These calculated values have been blurred a little, so none is exact

| Formula | Space group | System | Functional | Remark | Result |
|---|---|---|---|---|---|
| monoclinic HfO2 | - | In on Hf's site next to La on Hf's site | approximate HSE06 | the host may rearrange around In_Hf–La_Hf(0) | binding energy with pair and constituents neutral 1.74 eV |
| rutile GeO2 | P42/mnm | Al_Ge-N_O pair | approximate HSE06 | - | binding energy, neutral complex from neutral partners -0.02 eV |
| GaP | F-43m | Si migration by the vacancy mechanism, zinc-blende, on Ga's site, paired with a vacancy of Ga, charge -2 | approximate r2SCAN | - | long-range migration barrier (in all three dimensions) 2.48 eV |
| AlN | P63mc | Zn_Al-V_Al pair, q = -4, wurtzite | approximate HSE06 | The guest and the vacancy have formal charges of one sign, so they may repel, and be kept together only by the definition | hopping barrier for long-range diffusion (within the (0 0 1) plane) 2.3 eV |
| β-Ga2O3 | - | interstitial P atoms, q = +3 | approximate r2SCAN | - | hopping barrier for long-range diffusion (along [0 1 0]) 2.68 eV |
| wurtzite ZnO | - | F on O's site next to N on O's site | approximate HSE06 | - | binding energy (positive if they attract) (F_O(+1) + N_O(-1) → F_O–N_O(0)) 0.33 eV |
| sapphire (Al2O3) | - | substitutional Ge on the Al site and substitutional Ga on the Al site side by side | approximate HSE06 | - | binding energy (positive if they attract) (Ga_Al(0) + Ge_Al(-1) → Ga_Al–Ge_Al(-1)) -0.1 eV |
| diamond cubic Si | Fd-3m | nearest-neighbor pair of an oxygen interstitial and carbon on the silicon site | approximate HSE06 | - | Fermi-level-dependent binding energy at the valence band's top 0.35 eV |
| alpha-quartz SiO2 | P3221 | C on Si's site next to Mg on Si's site | approximate HSE06 | C_Si–Mg_Si can rearrange into a lower defect | ε(0/-1) above the valence band maximum 2.51 eV |
| GaN | P63mc | W migration by the interstitial mechanism, wurtzite, charge +3, unpaired electrons: 1 | approximate r2SCAN | - | migration enthalpy (within the (0 0 1) plane) 1.7 eV |
| m-ZrO2 | - | C-on-O substitution adjacent to the Cl_O substitutional defect | approximate HSE06 | a level of C_O–Cl_O may be missing | pair binding energy (C_O(+3) + Cl_O(+1) → C_O–Cl_O(+4)) 0.06 eV |
| HfZrO4 | Pc | nearest-neighbor pair of the Zr vacancy and Ta in place of one Hf atom, an ordered alloy | approximate HSE06 | Ta_Hf–v_Zr(+1) can rearrange into a lower defect; the host may rearrange around Ta_Hf–v_Zr(+1); Ta_Hf–v_Zr can rearrange into a lower defect; v_Zr(0) can rearrange into a lower defect; the host may rearrange around v_Zr(0); v_Zr can rearrange into a lower defect | defect-pair binding energy for Ta_Hf(+1) + v_Zr(0) → Ta_Hf–v_Zr(+1) 0.47 eV |
| fluorite CaF2 | - | interstitial Ga atoms with charge +3 | approximate HSE06 | r2SCAN's barrier changed by -0.60 eV from the smaller supercell to the larger, so it may not be converged in the cell's size | long-range migration barrier (in all three dimensions) 1.58 eV |
| zinc-blende InP | - | Cd substituting for In paired with P occupying one In site at nearest-neighbour distance | approximate HSE06 | - | thermodynamic charge transition level (0/-1) from the valence band 2 eV |
| Ir | - | Al_Ir with a neighbouring V_Ir, fcc | approximate r2SCAN | - | migration barrier (in all three dimensions) 2.43 eV |
| hexagonal La2O3 | P-3m1 | Al-on-La substitution and an interstitial H atom side by side | approximate HSE06 | - | charge-conserving binding energy for Al_La(0) + H_i(-1) → Al_La–H_i(-1) 0.4 eV |
| SiC | P63mc | interstitially diffusing Pt with charge +2, 4H | approximate r2SCAN | - | migration enthalpy (within the (0 0 1) plane) 1.82 eV |
| germanium | - | Sb-on-Ge substitution and the As-on-Ge substitution side by side | approximate HSE06 | - | defect-pair binding energy for As_Ge(+1) + Sb_Ge(+1) + 2 e⁻ → As_Ge–Sb_Ge(0) 0.23 eV |
| 2H-WS2 | P63/mmc | 1NN complex of a single Cl atom replacing S with the Cl_S substitutional defect | approximate HSE06 | - | complex binding energy, Cl_S(0) + Cl_S(+1) → Cl_S–Cl_S(+1) 0 eV |
| zinc-blende CdTe | F-43m | complex of an Ag atom occupying a Cd site and Cl in place of one Te atom | approximate HSE06 | - | binding energy for all-neutral constituents 2.36 eV |
| YF3 | Pnma | interstitial zinc diffusion, orthorhombic, charge +2 | approximate r2SCAN | - | migration barrier (along [0 1 0]) 1.28 eV |
| cubic BN | - | C on N's site next to a vacancy of B | approximate HSE06 | C_N–v_B(+1) can rearrange into a lower defect; C_N–v_B can rearrange into a lower defect | +1/0 ionization level above the VBM 0.31 eV |
| crystalline InGaZnO4, with Ga and Zn ordered in rows | - | nearest-neighbour pair of substitutional Al on the Ga site and the In vacancy | approximate HSE06 | the host may rearrange around Al_Ga–v_In(0); Al_Ga–v_In(-2) can rearrange into a lower defect; Al_Ga–v_In can rearrange into a lower defect | transition level above valence band (0/-2) 1.38 eV |
| Sc2O3 | - | Fe_Sc–V_Sc complex [-3], bixbyite, unpaired electrons: 5 | approximate r2SCAN | - | rate-limiting migration barrier (in all three dimensions) 2.43 eV |
| bixbyite In2O3 | - | C at a site normally held by O immediately neighbouring the Hf_In substitutional defect | approximate HSE06 | the host may rearrange around C_O–Hf_In(+5); C_O–Hf_In(+5) may not be converged; C_O–Hf_In(+2) has rearranged away from the named sites | +5/+2 transition level relative to the CBM (downward) 1.09 eV |
| zinc-blende ZnS | - | Al_Zn-H_i pair | approximate HSE06 | - | binding energy at E_F = the valence band's top -0.24 eV |
| hafnon, HfSiO4 | - | nearest-neighbor pair of substitutional boron on the silicon sublattice and an aluminum atom occupying a silicon site | approximate HSE06 | Al_Si–B_Si can rearrange into a lower defect | transition level above valence band (0/-1) 1.71 eV |
| zinc-blende GaAs | - | nearest-neighbour pair of the N-on-As substitution and Mg substituting for Ga | approximate HSE06 | - | binding energy of the neutral pair 0.43 eV |
| BeO | - | Cl_O–V_O complex in charge state +3, wurtzite | approximate HSE06 | The guest and the vacancy have formal charges of one sign, so they may repel, and be kept together only by the definition | diffusion barrier (within the (0 0 1) plane) 2.41 eV |
| anatase TiO2 | I41/amd | Mg on Ti's site next to N on O's site | approximate HSE06 | Mg_Ti–N_O(+5) has rearranged away from the named sites; Mg_Ti–N_O(+5) may not be converged | energy of the +5/+2 transition above the valence band top 2.66 eV |